# Machine-learning estimates for real and hypothetical materials (not simulated directly)

When Fm-3m Xe(100) on P63/mmc BaAgP(10-10), fit 2 is calculated with ML-r2SCAN+rVV10 with HSE06 band edges, the barrier height for holes going from Xe to BaAgP is -5.02 eV. When the trigonal CdAs₂O₆(101̄1)/tetragonal CaO₂(001) heterojunction is calculated with ML-r2SCAN+rVV10 with HSE06 band edges, the barrier height for holes going from CdAs₂O₆ to CaO₂ is -2.40 eV. We ran ML-r2SCAN+rVV10 with HSE06 band edges on the cubic RbCl(100)/rhombohedral IrF₃(0001) heterojunction and found that its barrier height for holes going from RbCl to IrF₃ is -1.94 eV. We ran ML-r2SCAN+rVV10 with HSE06 band edges on F-43m TbNiSb(100) on Pm-3m SrTiO3(100) (remark: 4f levels left out) and found that its barrier height for holes going from TbNiSb to SrTiO₃ is 3.24 eV. When the rhombohedral Ca₂AsI(101̄4)/cubic BaSnO₃(100) heterojunction is calculated with ML-r2SCAN+rVV10 with HSE06 band edges, the barrier height for holes going from Ca₂AsI to BaSnO₃ is 2.90 eV. When the hexagonal BN(0001)/tetragonal CuGaS₂(110) heterojunction is calculated with ML-r2SCAN+rVV10 with HSE06 band edges, the barrier height for holes going from BN to CuGaS₂ is -0.81 eV. When the cubic ScPdSb(110)/hexagonal WSe₂(0001) heterojunction is calculated with ML-r2SCAN+rVV10 with HSE06 band edges, the barrier height for holes going from ScPdSb to WSe₂ is 1.13 eV. We ran ML-r2SCAN+rVV10 with HSE06 band edges on the cubic NaF(100)/chalcopyrite ZnSnSb₂(100) heterojunction and found that its barrier height for holes going from NaF to ZnSnSb₂ is -4.41 eV. We ran ML-r2SCAN+rVV10 with HSE06 band edges on F-43m InSb(110) on I4/mmm Bi2O2Te(103) and found that its barrier height for holes going from InSb to Bi₂O₂Te is 0.43 eV. We ran ML-r2SCAN+rVV10 with HSE06 band edges on the antifluorite Mg₂Si(110)/orthorhombic La₃TaO₇(100) heterojunction and found that its barrier height for holes going from Mg₂Si to La₃TaO₇ is 3.69 eV. When P21/c LaTaO4(100) on I41/a CaMoO4(001) is calculated with ML-r2SCAN+rVV10 with HSE06 band edges, the barrier height for holes going from LaTaO₄ to CaMoO₄ is 0.75 eV. We ran ML-r2SCAN+rVV10 with HSE06 band edges on the rhombohedral Ge₄As₂Te₇(0001)/cubic Si(111) heterojunction and found that its barrier height for holes going from Ge₄As₂Te₇ to Si is 0.60 eV. We ran ML-r2SCAN+rVV10 with HSE06 band edges on the hexagonal BaAgSb(0001)/wurtz-stannite AgCd₂GaS₄(110) heterojunction, fit 2 and found that its barrier height for holes going from BaAgSb to AgCd₂GaS₄ is 2.45 eV. We ran ML-r2SCAN+rVV10 with HSE06 band edges on the trigonal Si₃N₄(101̄0)/cubic BaTe(100) heterojunction and found that its barrier height for holes going from Si₃N₄ to BaTe is -1.55 eV. When Fm-3m LiCl(100) on R-3c InF3(10-11), fit 2 is calculated with ML-r2SCAN+rVV10 with HSE06 band edges, the barrier height for holes going from LiCl to InF₃ is 2.88 eV. We ran ML-r2SCAN+rVV10 with HSE06 band edges on the CaFe2O4-type SrIn₂O₄(101)/cubic ZnS(100) heterojunction, fit 2 and found that its barrier height for holes going from SrIn₂O₄ to ZnS is -1.49 eV.